Surrogate-model predictions for known or invented materials (not calculations):

Task: estimate the ML-DFT-r2SCAN result for Li2Pd4As (space group P4/mmm).
Answer: bulk modulus 112 GPa

Task: estimate the ML-r2SCAN+rVV10 result for Rb2VS3 (space group Cmcm).
Answer: mean electron effective mass 2.09 electron masses